Task: estimate the ML-r²SCAN+rVV10 with HSE06 band edges result for the osmium (0001) [P6_3/mmc]/barium orthovanadate (0001) [R-3m] interface (remark: this method failed a lab check).
Answer: electron barrier 1.33 eV

Task: estimate the ML-r²SCAN+rVV10 result for melt-quenched amorphous Ti-Zr-Hf-O (cation ratio Ti:Zr:Hf = 48:34:18) (remark: a learned potential made the glass).
Answer: formation energy -3.51 eV/atom